ML estimates.

When 1L HfSe2 supported on Ta(100) is calculated with ML-r2SCAN+rVV10, the unrelaxed work of separation is 2.21 J/m².

When SiSrTiOxNy glass (Si:Sr:Ti = 46:31:23, O:N = 65:35) is calculated with ML-r2SCAN (remark: a learned potential made the glass), the predicted gap with tail states is 2.38 eV.